Machine-learning estimates, not calculations

Task: estimate the surrogate HSE06 hybrid DFT result for Al on Zn's site next to Be on Zn's site in InGaZnO4 (P2/m) (an ordered alloy) (remark: shallow levels aren't counted).
Answer: transition level below conduction band (+2/+1) 2.97 eV

Q: What does ML-estimated HSE06 hybrid DFT give for W<sub>i</sub> migration in bixbyite Sc<sub>2</sub>O<sub>3</sub> (Ia-3) (+4 charge state)?
A: The migration barrier is 2.39 eV.

Q: What does ML-HSE06 hybrid DFT give for Ag on Ga's site next to Mg on Ga's site in wurtzite GaN (P63mc)?
A: The binding energy (positive if they attract) (Ag_Ga(+1) + Mg_Ga(-1) → Ag_Ga–Mg_Ga(0)) is 0.56 eV.

Q: What does estimated HSE06 hybrid DFT give for a K interstitial defect paired with a Zr-on-Si substitution (K<sub>i</sub>–Zr<sub>Si</sub>) in sinoite (Si<sub>2</sub>N<sub>2</sub>O) (remark: shallow levels aren't counted)?
A: The transition level above valence band (+1/0) is 4.73 eV.

Q: What does surrogate r2SCAN meta-GGA give for N<sub>i</sub> migration in rutile GeO<sub>2</sub> (P4<sub>2</sub>/mnm) (+3 charge state)?
A: The migration barrier is 1.15 eV.

Q: What does estimated HSE06 hybrid DFT give for a Co interstitial defect paired with a Si-on-As substitution (Co<sub>i</sub>–Si<sub>As</sub>) in cubic BAs?
A: The binding energy (positive if they attract) (Si_As(-1) + Co_i(+1) → Si_As–Co_i(0)) is 0.77 eV.

Q: What does surrogate HSE06 hybrid DFT give for Zr<sub>i</sub> migration in rhombohedral LaAlO<sub>3</sub> (R-3c) (+4 charge state)?
A: The migration barrier is 2.9 eV.

Q: What does ML-predicted HSE06 hybrid DFT give for a H interstitial defect paired with a Ti-on-La substitution (H<sub>i</sub>–Ti<sub>La</sub>) in hexagonal La<sub>2</sub>O<sub>3</sub>?
A: The binding energy (positive if they attract) (between neutral defects) is 2.77 eV.

Q: What does ML-predicted r2SCAN meta-GGA give for diffusion of Zr-site Al via Zr vacancies in monoclinic ZrO<sub>2</sub> (P2<sub>1</sub>/c) (-5 charge state)?
A: The migration barrier is 2.23 eV.

Task: estimate the estimated HSE06 hybrid DFT result for a Sc-on-Mg substitution paired with a C-on-Mg substitution (Sc<sub>Mg</sub>–C<sub>Mg</sub>) in B1 MgO.
Answer: binding energy (positive if they attract) (between neutral defects) 1.83 eV

Q: What does ML-HSE06 hybrid DFT give for a missing P atom paired with a Hf-on-In substitution (v<sub>P</sub>–Hf<sub>In</sub>) in zincblende InP (remark: shallow levels aren't counted)?
A: The transition level above valence band (+2/0) is 0.73 eV.

Task: estimate the ML-r2SCAN meta-GGA result for interstitial vanadium diffusion in 4H-SiC (P6<sub>3</sub>mc) (+1 charge state).
Answer: migration barrier 3.14 eV

Task: estimate the surrogate r2SCAN meta-GGA result for H<sub>i</sub> migration in bixbyite In<sub>2</sub>O<sub>3</sub> (Ia-3) (-1 charge state).
Answer: migration barrier 1.43 eV

Q: What does ML-estimated HSE06 hybrid DFT give for a Te-on-As substitution paired with a B-on-Al substitution (Te<sub>As</sub>–B<sub>Al</sub>) in cubic AlAs?
A: The binding energy (positive if they attract) (between neutral defects) is 0.11 eV.

Q: What does ML-predicted HSE06 hybrid DFT give for a Ni interstitial defect paired with a P-on-Ge substitution (Ni<sub>i</sub>–P<sub>Ge</sub>) in zincblende Si<sub>0.5</sub>Ge<sub>0.5</sub> (modeled as an ordered alloy)?
A: The binding energy (positive if they attract) (P_Ge(+1) + Ni_i(0) → P_Ge–Ni_i(+1)) is 0.06 eV.

Task: estimate the estimated HSE06 hybrid DFT result for Li on Si's site next to interstitial C in β-Si3N4 (P63/m).
Answer: binding energy (positive if they attract) (Fermi level at the conduction band's bottom) -2.03 eV

Task: estimate the estimated HSE06 hybrid DFT result for a H interstitial defect paired with a Cl interstitial defect (H<sub>i</sub>–Cl<sub>i</sub>) in 2H-MoS<sub>2</sub>.
Answer: binding energy (positive if they attract) (Fermi level at the conduction band's bottom) 0.76 eV

Q: What does ML-r2SCAN meta-GGA give for Ni<sub>i</sub> migration in zincblende GaP (F-43m) (+2 charge state)?
A: The migration barrier is 0.91 eV.

Q: What does surrogate HSE06 hybrid DFT give for a substitutional O impurity paired with a substitutional N impurity (O<sub>C</sub>–N<sub>C</sub>) in cubic diamond (C)?
A: The binding energy (positive if they attract) (N_C(0) + O_C(0) → N_C–O_C(0)) is 3.74 eV.

Task: estimate the ML-HSE06 hybrid DFT result for a Nb-on-Al substitution paired with an As-on-O substitution (Nb<sub>Al</sub>–As<sub>O</sub>) in theta-Al<sub>2</sub>O<sub>3</sub> (remark: shallow levels aren't counted).
Answer: transition level above valence band (+3/+2) 1.17 eV

Task: estimate the ML-estimated HSE06 hybrid DFT result for a C-on-O substitution paired with a B-on-Be substitution (C<sub>O</sub>–B<sub>Be</sub>) in wurtzite BeO.
Answer: binding energy (positive if they attract) (B_Be(+1) + C_O(+3) → B_Be–C_O(+4)) -0.68 eV

Q: What does ML-estimated HSE06 hybrid DFT give for Cl on O's site next to Li on Ga's site in β-Ga2O3 (C2/m) (remark: shallow levels aren't counted)?
A: The transition level below conduction band (+1/0) is 3.03 eV.

Task: estimate the ML-estimated HSE06 hybrid DFT result for a Re-on-Zn substitution paired with a Cu-on-Zn substitution (Re<sub>Zn</sub>–Cu<sub>Zn</sub>) in wurtzite ZnO (remark: shallow levels aren't counted).
Answer: transition level above valence band (+1/0) 2.33 eV

Q: What does estimated HSE06 hybrid DFT give for an O-on-Zr antisite defect paired with a Lu-on-Zr substitution (O<sub>Zr</sub>–Lu<sub>Zr</sub>) in ordered Hf<sub>0.5</sub>Zr<sub>0.5</sub>O<sub>2</sub> (Pc) (modeled as an ordered alloy) (remark: shallow levels aren't counted)?
A: The transition level above valence band (-5/-6) is 5.37 eV.

Task: estimate the ML-HSE06 hybrid DFT result for a Ga self-interstitial paired with a Ti-on-Ga substitution (Ga<sub>i</sub>–Ti<sub>Ga</sub>) in CuAu-I ordered In<sub>0.5</sub>Ga<sub>0.5</sub>As (modeled as an ordered alloy).
Answer: binding energy (positive if they attract) (Ti_Ga(+1) + Ga_i(+1) + 2 e⁻ → Ti_Ga–Ga_i(0)) 0.22 eV

Task: estimate the ML-estimated HSE06 hybrid DFT result for an O self-interstitial paired with a Li interstitial defect (O<sub>i</sub>–Li<sub>i</sub>) in monoclinic HfO<sub>2</sub>.
Answer: binding energy (positive if they attract) (Li_i(+1) + O_i(0) → Li_i–O_i(+1)) 0.25 eV

Q: What does ML-predicted HSE06 hybrid DFT give for a N interstitial defect paired with a Cu interstitial defect (N<sub>i</sub>–Cu<sub>i</sub>) in low quartz (SiO<sub>2</sub>)?
A: The binding energy (positive if they attract) (Cu_i(+1) + N_i(-1) → Cu_i–N_i(0)) is 2.11 eV.

Task: estimate the ML-estimated r2SCAN meta-GGA result for I<sub>i</sub> migration in rutile TiO<sub>2</sub> (P4<sub>2</sub>/mnm) (+1 charge state).
Answer: migration barrier 1.11 eV

Task: estimate the ML-r2SCAN meta-GGA result for N migration by the interstitial mechanism in HfSiO4 (I41/amd) (zircon-type, charge +1).
Answer: migration barrier 1.83 eV

Task: estimate the ML-estimated HSE06 hybrid DFT result for Cr<sub>i</sub> migration in zincblende ZnTe (F-43m) (+1 charge state).
Answer: migration barrier 0.59 eV

Q: What does ML-HSE06 hybrid DFT give for a Hf-on-B substitution paired with a Ca-on-B substitution (Hf<sub>B</sub>–Ca<sub>B</sub>) in zincblende BN?
A: The binding energy (positive if they attract) (Ca_B(-1) + Hf_B(+1) → Ca_B–Hf_B(0)) is 1.03 eV.

Q: What does surrogate HSE06 hybrid DFT give for As<sub>i</sub> migration in zincblende ZnS (F-43m) (+3 charge state)?
A: The migration barrier is 1.37 eV.